Estimated by a model fitted to DFT

At the ML-HSE06 level, substitutional fluorine on the nitrogen sublattice next to yttrium at a gallium site in wurtzite GaN (P63mc) (remark: shallow levels aren't counted) shows a transition level above valence band (+2/0) of 2.54 eV. According to surrogate HSE06, Be on Si's site next to Ca on Si's site in 4H-SiC (remark: shallow levels aren't counted) has a thermodynamic charge transition level (-3/-4) from the valence band of 2.87 eV. At the ML-HSE06 level, silicon in place of one hafnium atom beside an As_O substitution in monoclinic HfO2 (remark: shallow levels aren't counted) shows a transition level above valence band (+7/+5) of 0.81 eV. According to estimated HSE06, a complex of Ba substituting for Zr and Re on the Zr sublattice at nearest-neighbour separation in monoclinic ZrO2 (remark: shallow levels aren't counted) has a 0/-1 ionization level above the VBM of 3.21 eV. According to ML-estimated HSE06, Li substituting for Al paired with a missing Al atom in alpha-Al2O3 (remark: shallow levels aren't counted) has a transition level above valence band (0/-1) of 1.61 eV. At the ML-predicted HSE06 level, a complex of Ta on the Si site and a Li atom at an interstitial site in β-Si3N4 (P63/m) (remark: shallow levels aren't counted) shows a location of ε(+2/+1) above the valence band edge of 3.03 eV. According to estimated HSE06, interstitial Na as a nearest neighbour of the N-on-C substitution in cubic diamond (C) (remark: shallow levels aren't counted) has a E(+2/+1) − E_VBM of 1.48 eV. According to ML-predicted HSE06, Bi occupying one Si site adjacent to Pd occupying one Si site in diamond cubic Si (Fd-3m) (remark: shallow levels aren't counted) has a position of the 0/-1 level above the VBM of 0.88 eV. At the ML-predicted HSE06 level, Nb at a site normally held by Al paired with one Hf atom in place of a host Al atom at nearest-neighbour distance in wurtzite AlN (remark: shallow levels aren't counted) shows a thermodynamic 0/-1 level above the valence band of 4.91 eV. According to surrogate HSE06, the W_Ga substitutional defect immediately neighbouring the S_O substitutional defect in beta-Ga2O3 (remark: shallow levels aren't counted) has a thermodynamic +2/+1 level above the valence band of 2.29 eV. According to ML-estimated HSE06, a C_Zr substitution paired with an extra, interstitial hydrogen atom in Hf0.5Zr0.5O2 in hafnia's polar orthorhombic form, with Hf and Zr in alternate (001) planes (remark: shallow levels aren't counted) has a transition level for +1/-1 relative to the VBM of 3.46 eV. At the ML-predicted HSE06 level, Sb on Si's site next to a vacancy of Si in α-quartz SiO2 (remark: shallow levels aren't counted) shows a -3/-5 ionization level above the VBM of 7.19 eV. According to ML-estimated HSE06, the Ti_Zn substitutional defect with an interstitial Li atom as its nearest neighbour in wurtzite ZnO (remark: shallow levels aren't counted) has a E(+2/+1) − E_VBM of 2.33 eV. At the ML-predicted HSE06 level, substitutional La on the B site immediately neighbouring B at a site normally held by N in hexagonal BN (remark: shallow levels aren't counted) shows a thermodynamic 0/-1 level above the valence band of 3.88 eV. According to ML-predicted HSE06, gallium on the zinc site next to a vacancy on the selenium site in zinc-blende ZnSe (remark: shallow levels aren't counted) has a +3/+1 ionization level above the VBM of 0.71 eV. At the estimated HSE06 level, F on O's site next to Si on Hf's site in zircon-type HfSiO4 (remark: shallow levels aren't counted) shows a transition level above valence band (+2/+1) of 0.23 eV.